Estimated by a model fitted to DFT

- tetragonal ZrO<sub>2</sub>, Ga<sub>i</sub> diffusion, q = -1: estimated r2SCAN meta-GGA migration barrier 1.19 eV
- CaF2 (Fm-3m), Pd migration by the interstitial mechanism, fluorite-type, charge 0: ML-estimated HSE06 hybrid DFT migration barrier 0.81 eV
- zinc blende ZnTe, vacancy-assisted diffusion of substitutional Be on Zn sites, q = -2: surrogate r2SCAN meta-GGA migration barrier 1.52 eV
- TaC (Fm-3m), F migration by the interstitial mechanism, rock-salt: ML-r2SCAN meta-GGA migration barrier 1.35 eV
- bixbyite Y<sub>2</sub>O<sub>3</sub>, Mn<sub>i</sub> diffusion, q = +4: surrogate r2SCAN meta-GGA migration barrier 1.58 eV
- polar orthorhombic HfO<sub>2</sub>, vacancy-assisted diffusion of substitutional Re on Hf sites, q = -1: ML-predicted r2SCAN meta-GGA migration barrier 3.04 eV
- SnO (P4/nmm), Ge migration by the interstitial mechanism, tetragonal, charge +4: ML-predicted r2SCAN meta-GGA migration barrier 1.19 eV
- corundum Al<sub>2</sub>O<sub>3</sub>, Ru<sub>i</sub> diffusion, q = +3: ML-HSE06 hybrid DFT migration barrier 4.04 eV